Mn4GeIrPt2 (#26)
functional: ML-r²SCAN
width of hyperbolic range: 0.00 eV

MgGaPt8W2 (#1)
functional: ML-r²SCAN
hydrostatic bulk modulus: 241 GPa

Sc3RhC4 (#71)
functional: ML-r²SCAN
transverse sound speed: 4.9 km/s

In35RuN36 (#8)
functional: ML-r²SCAN
lead of parallel spins over the best other order: -2 meV per magnetic atom